* HfNbCuB in P-3m1: ML-r2SCAN states at the Fermi level 0.59 per eV per atom